ML-DFT (r2SCAN) predicts that the orthorhombic Li₂MnGeSe₄ (0 1 0) surface (No. 31) (from the bulk band edges) has an ionization potential (IP) of 5.77 eV.